formula, symmetry, theory, ρλ along the worst axis [×10⁻¹⁶ Ω m²]
orthorhombic LiMn₂Cu₃Te₆, Fdd2, ML-DFT-r2SCAN, 42.9
monoclinic MgAu₈Zn₂, C2/m, ML-DFT-r2SCAN, 14.1
rhombohedral Pb₄PdAg₂In, R3̄m, ML-DFT-r2SCAN, 16.5
monoclinic Ni₂PtSe₆, C2/m, ML-r²SCAN+rVV10, 42.8
Ca2Pd2Sn3, C2/m, ML-DFT-r2SCAN, 20.7
tetragonal Y₄BPd₁₆Pt₄, I4̄2d, ML-DFT-r2SCAN, 25.2
orthorhombic BaV₆Cr₂S₁₄, Immm, ML-DFT-r2SCAN, 272
tetragonal CaIr₂Ge₂, I4/mmm, ML-DFT-r2SCAN, 23.9
orthorhombic SmAuAs₂, Pnma, ML-DFT-r2SCAN, 242
tetragonal ScIrIn₅, P4/mmm, ML-DFT-r2SCAN, 23.2
hexagonal MoCo₇, P6̄m2, ML-DFT-r2SCAN, 14.1
tetragonal Mn₂Pd₃Ag, P4/mmm, ML-DFT-r2SCAN, 27.0